# A fitted model's guesses for possibly hypothetical materials

Task: estimate the ML-DFT (r2SCAN) result for Sr4GaSi2Pt2Au11 (space group P4mm).
Answer: plasma energy 4.29 eV

Q: What does ML-DFT (r2SCAN) give for rhombohedral ZrBa2Mn9 intermetallic (space group R-3m, #166)?
A: The plasma energy is 1.57 eV.

Task: estimate the ML-DFT (r2SCAN) result for tetragonal CaIr2Hf6 intermetallic (space group P4/mmm, #123).
Answer: plasma energy 3.23 eV

Task: estimate the ML-DFT (r2SCAN) result for monoclinic Zr4Ti2Nb9P2Rh4 (space group C2/m, #12).
Answer: plasma energy 2.74 eV

Task: estimate the ML-DFT (r2SCAN) result for monoclinic La2Pd2Cu intermetallic (space group C2/m, #12).
Answer: plasma energy 2.85 eV

Q: What does ML-r2SCAN+rVV10 give for rhombohedral Zn4Cu2BiRh2 intermetallic (space group R-3m, #166)?
A: The plasma energy is 5.20 eV.

Task: estimate the ML-DFT (r2SCAN) result for monoclinic indium iron germanide InFeGe3 (space group Cm, #8).
Answer: plasma energy 2.60 eV

Task: estimate the ML-DFT (r2SCAN) result for Y6In3Ni7S14 (space group P4/m).
Answer: plasma energy 1.12 eV

Q: What does ML-DFT (r2SCAN) give for MgCrSb (space group Pnma)?
A: The plasma energy is 1.84 eV.

Q: What does ML-DFT (r2SCAN) give for cubic ordered Sr0.5Ca0.5Fe2 (space group F-43m, #216)?
A: The plasma energy is 3.28 eV.

Task: estimate the ML-DFT (r2SCAN) result for tetragonal MnRh4Ga5 intermetallic (space group P4/mmm, #123).
Answer: plasma energy 3.86 eV

Q: What does ML-DFT (r2SCAN) give for Pd2AlCd2 (space group P4/mbm)?
A: The plasma energy is 5.89 eV.

Q: What does ML-DFT (r2SCAN) give for cubic La2AgIn intermetallic (space group Fm-3m, #225)?
A: The plasma energy is 2.66 eV.

Task: estimate the ML-DFT (r2SCAN) result for tetragonal CoRhIrPt2 intermetallic (space group I4mm, #107).
Answer: plasma energy 5.52 eV

Q: What does ML-DFT (r2SCAN) give for rhombohedral Y16Al3SiC8 (space group R-3, #148)?
A: The plasma energy is 1.42 eV.

Q: What does ML-DFT (r2SCAN) give for PtFeNiZr (space group F-43m)?
A: The plasma energy is 4.39 eV.